Machine-learned estimates follow: all values approximate what the named method would give, and none is a calculation or measurement. Some random noise has been added.

Modelling an interface between Cr₃Ga and Si(100) containing Sb on a host lattice site (remark: an idealized interface) with estimated r2SCAN meta-GGA, one finds that the solute segregation energy (energy with the dopant at its preferred interface site less that with it in the semiconductor) is -1.4 eV.
This section concerns a single Ru interstitial sitting between the Ni₃Ge film and the Si(111) surface (remark: an idealized interface), whose segregation energy (minimum dopant energy over interface sites minus its energy within the semiconductor) in estimated r2SCAN meta-GGA is about -1.59 eV.
Estimated r2SCAN meta-GGA puts the dopant segregation energy (positive if the dopant prefers the semiconductor interior to every interface site) for the Mo interstitial at the buried interface of RuO₂ (rutile type)-covered Si(100) (remark: an idealized interface) at -0.9 eV.
The predicted best-site segregation energy for the Ta_i defect at the plane of contact between Y and Si(111) (remark: an idealized interface), using estimated r2SCAN meta-GGA, is -1.3 eV.
When substitutional Al on the Si site at the junction of Rh₃Se₈ and Si(100) (remark: an idealized interface) is treated with estimated r2SCAN meta-GGA, the interfacial segregation energy (energy at the preferred interface site, taking the semiconductor interior as zero) is about -1.86 eV.
Estimated r2SCAN meta-GGA predicts the segregation energy per atom (most stable interface position minus a position inside the semiconductor) for interstitial Nb at the buried interface of NbGe₂-covered SiGe(110) (remark: an idealized interface) to be -2.7 eV.
For the Zr interstitial at the interface between HfGe₂ and Si(110) (remark: an idealized interface), the estimated r2SCAN meta-GGA interface segregation energy (referenced to the dopant inside the semiconductor, negative if the best interface site attracts it) is -1.7 eV.
Here the interface segregation energy for interstitial Li where Ni₂Ga₃ (relaxed from COD 7221118) meets Si(110) (remark: an idealized interface) is given by estimated r2SCAN meta-GGA as -0.9 eV.
For substitutional S at the boundary between Si(100) and a film of ZrGe₂ (remark: an idealized interface), the estimated r2SCAN meta-GGA solute segregation energy (energy with the dopant at its preferred interface site less that with it in the semiconductor) is -2.4 eV.
The best-site segregation energy that estimated r2SCAN meta-GGA assigns to a substitutional Sn atom where a-Tm₀.₉Zn₀.₁O₁.₄₅ meets Ge(100) (remark: an idealized interface; a learned potential made the glass) is -0.06 eV.
Turning to the Pb (fcc)/Si(111) heterointerface hosting substitutional Al (remark: an idealized interface), the estimated r2SCAN meta-GGA segregation energy amounts to -0.72 eV.
Next is the Mg-on-Si substitution at the junction of ScB₁₂ (relaxed from COD 1511397) and Si(100) (remark: an idealized interface), where estimated r2SCAN meta-GGA puts the dopant segregation energy (positive if the dopant prefers the semiconductor interior to every interface site) at about -3.2 eV.
The bulk-to-interface transfer energy (dopant energy at the best interface site minus that in the semiconductor) obtained with estimated r2SCAN meta-GGA for Fe at an interstitial site at the junction of a-Hf₀.₆Mg₀.₄O₁.₆ and Si(100) (remark: an idealized interface; a learned potential made the glass) is -0.1 eV.
